ML-r2SCAN meta-GGA gives a-Zr$_{0.69}$Hf$_{0.31}$O$_{1.042}$N$_{0.639}$ (remark: a learned potential made the glass) a static k value of 27.3.
ML-r2SCAN+rVV10 predicts that amorphous C39H61 at 1.779 g/cm³ (remark: a learned potential made the glass) has an elastic modulus of 94 GPa.
ML-r2SCAN+rVV10 gives Fd-3m YNi2(111) on P63mc BeO(10-10) (remark: this method failed a lab check) a W$_{sep}$ of 1.41 J m⁻².
ML-HSE06 hybrid DFT predicts that K$_4$O$_{12}$SrU$_3$ (space group Cmce) has an estimated energy band gap of 3.85 eV.
ML-r2SCAN+rVV10 predicts that InLiP$_2$Se$_6$ (space group C2) has a heat of formation of -0.52 eV/atom.
ML-r2SCAN meta-GGA predicts that As$_2$Cu$_3$O$_8$(1$\bar{1}$0) surface (space group P$\bar{1}$) (from the bulk band edges) has an ionization energy of 6.83 eV.
ML-r2SCAN+rVV10 gives TiO(SO3) (space group P212121) a shear modulus G of 32.6 GPa.
ML-r2SCAN+rVV10 gives amorphous 73SnO$_2$-20ZnO-7WO$_3$ (mol%) (remark: a learned potential made the glass) an energy of formation of -1.76 eV/atom.
ML-r2SCAN+U gives Ce$_3$CsF$_6$O$_6$Se$_2$ (space group P$\bar{3}$m1) (remark: without LO-TO splitting) a highest-frequency Γ mode without LO–TO splitting of 813 cm-1.
ML-r2SCAN meta-GGA gives largely disordered La on ZrO$_2$ (remark: a learned potential made the glass) an ideal work of separation with unrelaxed surfaces of 4.24 J m⁻².
ML-r2SCAN+rVV10 predicts that TeTl$_8$(01$\bar{1}$2) surface (space group P$\bar{3}$m1) has a WF of 3.65 eV.
ML-r2SCAN+rVV10 predicts that C$_6$H$_7$ClO$_3$(112) surface (space group Pnma) (from the bulk band edges) has an ionization energy of 6.15 eV.